Estimated by a model fitted to DFT

Calculations on Y (0001) on Ta-terminated Ta₂AlC (0001) with ML-estimated r2SCAN+rVV10 (remark: this method has passed no lab check, and failed one on pairs that react) yield an ideal work of separation (W_sep) of 3.4 J m⁻².
With ML-estimated r2SCAN+rVV10, we obtain for HoMg (100) on a Ga₂AsP (001) [zincblende (100)] substrate (remark: this method failed a lab check: work of separation) a separation work of 2.9 J m⁻².
With ML-estimated r2SCAN+rVV10, we obtain for R-3m NaInSe2(11-20) on Fm-3m SrF2(110) a separation work of 0.7 J m⁻².
Calculations on WTe₂ (001) on a LaMg₂ (111) substrate with ML-estimated r2SCAN+rVV10 yield a separation work of 1.3 J m⁻².
With ML-estimated r2SCAN+rVV10, we obtain for LaGa₂ (101̄2) on an AlB₂ (101̄2) substrate a separation work of 2.2 J m⁻².
Calculations on hexagonal MoTe₂ (0001) on an Ar (111) substrate with ML-estimated r2SCAN+rVV10 yield a separation work of 0.2 J m⁻².
Calculations on I4/mcm Mo2B(001) on Pm-3m Fe4N(100) with ML-estimated r2SCAN+rVV10 yield a separation work of 6.5 J m⁻².
With ML-estimated r2SCAN+rVV10, we obtain for V₃S (101) on a B (011̄2) substrate (remark: this method failed a lab check: work of separation) a separation work of 4 J m⁻².
With ML-estimated r2SCAN+rVV10, we obtain for Cd (0001) on TaC (110) (remark: this method has passed no lab check, and failed one on pairs that react) an ideal work of separation (W_sep) of 2.3 J m⁻².
Calculations on LaCuO₃ (112̄0) on a SrTiO₃ (110) substrate with ML-estimated r2SCAN+rVV10 (remark: this method failed a lab check: work of separation) yield a separation work of 3 J m⁻².
Calculations on Fd-3m LaMg2(110) on P-62m Pd2Si(10-10) with ML-estimated r2SCAN+rVV10 yield a separation work of 2.9 J m⁻².
Calculations on Cmcm Fe3Al2Si4(010) on Fm-3m Au(110) with ML-estimated r2SCAN+rVV10 yield a separation work of 3.1 J m⁻².